Meanwhile, the ML-estimated energy gap of NbH6C2SeBr0.02Cl4.98 is 2.99 eV.
The ML-estimated fundamental gap of Rb4Bi2MnF12 is generally given as 4.38 electron volts.
Summary
In0.85Ga0.15P0.45Sb0.55
ML-estimated energy gap: 0.59 eV
Re: ML-estimated band gap energy of RbHo2CuSe4
It's 1.6 eV.
What's the ML-estimated energy gap of YB(SbSe4)2? It's 0.79 eV.
Nominal ML-estimated band gap of Ba2CeNb2N6: 2.44 eV
K2VAgTe4 features an ML-estimated band gap E_g of 1.1 electron-volts.